Machine-learning estimates, not calculations

* tetragonal LaCuOSe(100)/rhombohedral RbErS2(10-14) stack: ML-r2SCAN+rVV10 work of separation W_sep 0.97 J/m²
* tetragonal BiOF(001)/rhombohedral LaCuO2(01-12) stack: ML-r2SCAN+rVV10 work of separation W_sep 0.78 J/m²
* cubic Tm2O3(110)/cubic BN(110) stack: ML-r2SCAN+rVV10 work of separation W_sep 1.9 J/m²
* cubic NiMnSb(100)/tetragonal ZrSiO4(110) stack: ML-r2SCAN+rVV10 (remark: this method failed a lab check: work of separation) work of separation W_sep 1.14 J/m²
* tetragonal In(101)/tetragonal ZrAl3(001) stack: ML-r2SCAN+rVV10 work of separation W_sep 1.73 J/m²
* Fm-3m NdSe(100) on Fm-3m ScN(100): ML-r2SCAN+rVV10 (remark: this method failed a lab check: work of separation) work of separation W_sep 0.85 J/m²
* Fm-3m Cs2ZrCl6(100) on R-3m BaTiF6(10-10): ML-r2SCAN+rVV10 work of separation W_sep 0.3 J/m²
* rhombohedral As(0001)/cubic GaP(111)B stack: ML-r2SCAN+rVV10 (remark: this method failed a lab check: work of separation) work of separation W_sep 0.6 J/m²
* orthorhombic Ir2Si(010)/orthorhombic NbB(010) stack: ML-r2SCAN+rVV10 work of separation W_sep 5.24 J/m²
* trigonal Co2AlSi2(0001)/hexagonal Ti(0001) stack: ML-r2SCAN+rVV10 work of separation W_sep 4.47 J/m²
* cubic Ti3InN(100)/cubic Ge(100) stack: ML-r2SCAN+rVV10 (remark: this method failed a lab check: work of separation) work of separation W_sep 3.57 J/m²
* Fd-3m HfMo2(100) on P63/mmc Ti3SiC2(0001): ML-r2SCAN+rVV10 work of separation W_sep 5.13 J/m²
* cubic Na(110)/cubic Rb2Te(111) stack: ML-r2SCAN+rVV10 (remark: this method failed a lab check: work of separation) work of separation W_sep 0.17 J/m²
* Pd(001) on Sc-ended ScB2(0001) (aluminium diboride structure): ML-r2SCAN+rVV10 (remark: this method has passed no lab check, and failed one on pairs that react) work of separation W_sep 5.24 J/m²
* rhombohedral PtCoO2(11-20)/tetragonal TeO2(101) stack: ML-r2SCAN+rVV10 (remark: this method failed a lab check: work of separation) work of separation W_sep 1.41 J/m²
* cubic TmAu(100)/rhombohedral Sb(01-15) stack: ML-r2SCAN+rVV10 work of separation W_sep 2.11 J/m²
* C2/m Sr2Ru3O10(10-1) on Pa-3 PtP2(100): ML-r2SCAN+rVV10 (remark: this method failed a lab check: work of separation) work of separation W_sep 2.68 J/m²
* cubic In2O3(100)/cubic CaO(100) stack: ML-r2SCAN+rVV10 work of separation W_sep 1.11 J/m²
* tetragonal AgGaTe2(110)/orthorhombic InS(010) stack: ML-r2SCAN+rVV10 work of separation W_sep 0.56 J/m²
* rhombohedral PdCoO2(01-12)/orthorhombic Na3AgO2(110) stack: ML-r2SCAN+rVV10 (remark: this method failed a lab check: work of separation) work of separation W_sep 1.14 J/m²
* cubic Fe(100)/cubic CoSi2(111) stack: ML-r2SCAN+rVV10 work of separation W_sep 3.85 J/m²
* tetragonal W5Si3(100)/cubic Th(100) stack: ML-r2SCAN+rVV10 work of separation W_sep 3.03 J/m²
* cubic Au(100)/tetragonal AlInAs2(100) [zincblende (110)] stack: ML-r2SCAN+rVV10 (remark: this method failed a lab check: work of separation) work of separation W_sep 1.58 J/m²
* P63/mmc Tc(10-10) on P4132 Mo3Al2C(110): ML-r2SCAN+rVV10 work of separation W_sep 4.58 J/m²